{"formula": "Sr3SiO4S", "sg": "Pnma, No. 62", "xc": "ML-r²SCAN + SOC", "spin splitting ΔEVB [meV]": 0.00}